ML estimates for known or invented materials (not first-principles results):

At the ML-r2SCAN+rVV10 with HSE06 band edges level, Fm-3m KF(100) on Cmcm MgTi2O5(110) shows a valence offset (film less substrate) of -2.13 eV. According to ML-r2SCAN, the (Na_Sn + Sn_Na) defect complex in tetragonal Sn8AgZn3Na8 in No. 141 (charge: 0) has an energy to exchange two nearby atoms of 0.84 eV.